Surrogate-model predictions (not calculations).

GeSb2As2Se7 (C2/c) by ML-r²SCAN+rVV10 -> minimum lattice thermal conductivity 0.384 W/(m K)
K6SrCa2Ce3F24 (P-1) by ML-r²SCAN shifted to the HSE06 gap -> onset of direct absorption at 10 per μm 5.39 eV